# Estimates from a network trained on simulations for real and hypothetical materials

When BiIrO3 (Cc) is calculated with ML-r2SCAN+rVV10, the Poisson ratio is 0.305. When trigonal CaLaSc2Zn4 (P-3m1) is calculated with ML-DFT-r2SCAN, the Poisson ratio is 0.265. When monoclinic VIn4Ni6 (P21/m) is calculated with ML-DFT-r2SCAN, the Poisson ratio is 0.337. When hexagonal V3Sn2AsO14 (P63/m) is calculated with ML-DFT-r2SCAN, the Poisson ratio is 0.194. When cubic MgRa3Te4 (Pm-3m) is calculated with ML-r2SCAN+rVV10, the Poisson ratio is 0.278. When Ca6LaY2AsW2 (P6/mmm) is calculated with ML-DFT-r2SCAN, the Poisson ratio is 0.281. We ran ML-DFT-r2SCAN on Ta8V (I4/mmm) and found that its Poisson ratio is 0.348. When Cu2C2S4 (C2) is calculated with ML-DFT-r2SCAN, the Poisson ratio is 0.305. We ran ML-DFT-r2SCAN on orthorhombic NbMnRuGe (P212121) and found that its Poisson ratio is 0.311. We ran ML-DFT-r2SCAN on trigonal Zn6MoRu7 (P-31m) and found that its Poisson ratio is 0.314. We ran ML-DFT-r2SCAN on cubic Sr2Sc6CoAu7 (Fm-3m) and found that its Poisson ratio is 0.347. We ran ML-DFT-r2SCAN on orthorhombic LaMgAl2 (Pnma) and found that its Poisson ratio is 0.208. We ran ML-DFT-r2SCAN on tetragonal Y2Ni4TeP3 (I-42m) and found that its Poisson ratio is 0.324. When tetragonal Ta4AlCrRhW9 (P-42m) is calculated with ML-DFT-r2SCAN, the Poisson ratio is 0.297. When tetragonal TiCo5V4 (P4/mmm) is calculated with ML-DFT-r2SCAN, the Poisson ratio is 0.292. When Cr2NiInN (Pmmm) is calculated with ML-DFT-r2SCAN, the Poisson ratio is 0.260.